Machine-learning estimates, not calculations

According to ML-r2SCAN+rVV10, Im-3m V(110) on Cmcm YSi(001) has an interfacial work of separation of 2.93 J m⁻². At the ML-r2SCAN+rVV10 level, the cubic iron (110)/tetragonal molybdenum dioxide (100) interface shows an interfacial work of separation of 2.28 J m⁻². At the ML-r2SCAN+rVV10 level, the cubic cobalt monosilicide (110)/hexagonal ruthenium (10-10) interface shows an interfacial work of separation of 4.49 J m⁻². According to ML-r2SCAN+rVV10, the hcp osmium (10-11)/α-GaGeTe (0001) interface (remark: this method failed a lab check: work of separation) has an interfacial work of separation of 1.19 J m⁻².